Within ML-r2SCAN+rVV10 with HSE06 band edges, a MgSb2O6 (100)/cubic GaN (110) stack is found to have a VBO (MgSb2O6 relative to GaN) of -1.59 eV.
Within ML-r2SCAN+rVV10 with HSE06 band edges, a Sr3P2O8 (0001)/HfS2 (0001) stack is found to have a VBO (Sr3P2O8 relative to HfS2) of 0.58 eV.
P4/nmm SnO(001) on P3221 SiO2(10-10) was studied in ML-r2SCAN+rVV10 with HSE06 band edges, where its VBO (SnO relative to SiO2) equals 4.42 eV.
Within ML-r2SCAN+rVV10 with HSE06 band edges, an YCrO3 (100)/CsICl2 (12-32) stack is found to have a VBO (YCrO3 relative to CsICl2) of 0.42 eV.
Within ML-r2SCAN+rVV10 with HSE06 band edges, a ScAl3C3 (10-12)/Ba2ZrO4 (001) stack is found to have a VBO (ScAl3C3 relative to Ba2ZrO4) of 3.43 eV.
a BeO (11-20)/Sr2Si (001) stack was studied in ML-r2SCAN+rVV10 with HSE06 band edges, where its VBO (BeO relative to Sr2Si) equals -5.69 eV.
Within ML-r2SCAN+rVV10 with HSE06 band edges, a CuBr (110)/LaGaO3 (001) stack is found to have a VBO (CuBr relative to LaGaO3) of 2.54 eV.
Within ML-r2SCAN+rVV10 with HSE06 band edges, a Cu2CdSnS4 (001)/MgO (100) stack is found to have a VBO (Cu2CdSnS4 relative to MgO) of 1.46 eV.
Within ML-r2SCAN+rVV10 with HSE06 band edges, a LuPO4 (110)/LiNbO2 (0001) stack is found to have a VBO (LuPO4 relative to LiNbO2) of -6.44 eV.
Within ML-r2SCAN+rVV10 with HSE06 band edges, a SrHCl (001)/ZnO (11-20) stack is found to have a VBO (SrHCl relative to ZnO) of 0.03 eV.
Within ML-r2SCAN+rVV10 with HSE06 band edges, a Sc4C3 (100)/Ga2AsP (100) [zincblende (110)] stack is found to have a VBO (Sc4C3 relative to Ga2AsP) of 0.84 eV.
F-43m AlAs(100) on I41/a SrWO4(001) was studied in ML-r2SCAN+rVV10 with HSE06 band edges, where its VBO (AlAs relative to SrWO4) equals 4.41 eV.
Within ML-r2SCAN+rVV10 with HSE06 band edges, P-4m2 InGaAs2(100) [zincblende (110)] on R-3c Al6Ge5(11-20) is found to have a VBO (InGaAs2 relative to Al6Ge5) of -0.30 eV.
P63mc BeO(10-10) on I41/a SrZnF4(001) was studied in ML-r2SCAN+rVV10 with HSE06 band edges, where its VBO (BeO relative to SrZnF4) equals 2.26 eV.
Pnma BaCu2S2(100) on Cmc21 Rb2S3(110) was studied in ML-r2SCAN+rVV10 with HSE06 band edges, where its VBO (BaCu2S2 relative to Rb2S3) equals 0.52 eV.
Within ML-r2SCAN+rVV10 with HSE06 band edges, P63mc BeO(11-20) on Pnma BaCO3(001) is found to have a VBO (BeO relative to BaCO3) of -0.97 eV.
a BaMg2As2 (0001)/Ca2PI (10-14) stack was studied in ML-r2SCAN+rVV10 with HSE06 band edges, where its VBO (BaMg2As2 relative to Ca2PI) equals 0.36 eV.
Within ML-r2SCAN+rVV10 with HSE06 band edges, a cubic CdS (110)/ScNbO4 (110) stack is found to have a VBO (CdS relative to ScNbO4) of 1.86 eV.
Within ML-r2SCAN+rVV10 with HSE06 band edges, a Na3P (10-10)/SiS2 (100) stack is found to have a VBO (Na3P relative to SiS2) of 3.35 eV.
Within ML-r2SCAN+rVV10 with HSE06 band edges, a PtAs2 (100)/HfO2 (010) [Pbca] stack is found to have a VBO (PtAs2 relative to HfO2) of 3.67 eV.
an AlN (11-20)/Dy2O3 (110) stack was studied in ML-r2SCAN+rVV10 with HSE06 band edges (remark: 4f levels left out), where its VBO (AlN relative to Dy2O3) equals 1.05 eV.
Within ML-r2SCAN+rVV10 with HSE06 band edges, a Sb2S3 (100)/SnO2 (110) stack is found to have a VBO (Sb2S3 relative to SnO2) of 2.38 eV.
a KN3 (100)/AlSb (111)B stack was studied in ML-r2SCAN+rVV10 with HSE06 band edges, where its VBO (KN3 relative to AlSb) equals -2.79 eV.
a BaMoO4 (001)/Mg2PN3 (100) stack was studied in ML-r2SCAN+rVV10 with HSE06 band edges, where its VBO (BaMoO4 relative to Mg2PN3) equals -3.04 eV.